Read every value below as a machine-learned estimate of what the stated method would give, not as a calculation or measurement. Some random noise has been added.

Checked the ML-estimated HSE06 association energy for neutral defects (energy cost of separating the pair) for Cr_i–Sc_i in hexagonal La2O3 (P-3m1, trigonal) and got 0.8 eV.
The pairing energy (neutral pair from neutral constituents, > 0 is attractive) that ML-estimated HSE06 assigns to the Mo$_{In}$-Pd$_{In}$ complex in cubic indium(III) oxide is about 0.3 eV.
Evaluating the binding energy Eb (positive = bound) for neutral pair from neutral constituents for Pd on B's site next to interstitial B in BN (F-43m) with ML-estimated HSE06 gives about 1.5 eV.
This section concerns Cu on the W sublattice immediately neighbouring H substituting for S in 1L tungsten disulfide, whose association energy (energy released on pairing, with all species neutral) in ML-estimated HSE06 is 1.8 eV.
